Within ML-DFT-HSE06, tetragonal ScKSbI2 [I4/mmm, no. 139] is found to have a predicted bandgap energy of 0.00 eV.

Within ML-DFT-HSE06, monoclinic IrMnO4 [C2/m, no. 12] is found to have a predicted bandgap energy of 0.47 eV.

Within ML-DFT-HSE06, trigonal YLa7Li21Rb3O32 [P31m, no. 157] is found to have a predicted bandgap energy of 4.03 eV.

Within ML-DFT-HSE06, trigonal Pd3Al9Sr2S4 [P3m1, no. 156] is found to have a predicted bandgap energy of 0.00 eV.

triclinic Cu3TeO3Cl3 [P-1, no. 2] was studied in ML-DFT-HSE06, where its predicted bandgap energy equals 1.77 eV.

Within ML-DFT-HSE06, monoclinic NbFe3Ag2S8 [C2, no. 5] is found to have a predicted bandgap energy of 1.17 eV.

Within ML-DFT-HSE06, cubic ordered Ba0.25Ca0.75F2 [Pm-3m, no. 221] is found to have a predicted bandgap energy of 8.72 eV.

Within ML-DFT-HSE06, AgMg2InTe4 [P-42m] is found to have a predicted bandgap energy of 1.78 eV.